Approximate values from a learned model for known or invented materials (not calculations).

At the ML-r2SCAN level, orthorhombic NaBaNb3O9 in P2_12_12_1 shows a CBM effective mass of 1.37 m_e.
According to ML-r2SCAN, monoclinic CaZr4ZnCo2 in Cm has an elastic shear modulus of 32.3 GPa.
At the ML-r2SCAN level, the (111) orthorhombic TiIr surface in Cmmm shows an E_surf of 2.10 J/m^2.
At the ML-r2SCAN level, the (10-11) trigonal CaSb2O6 surface in P-31m (from the bulk band edges) shows an ionisation energy of 8.12 eV.